Learned estimates of DFT results for known or invented materials.

When Rb2KBa2Mo2O8(AsO4) (space group P-1) is calculated with ML-r²SCAN, the total (electronic + ionic) dielectric constant is 8.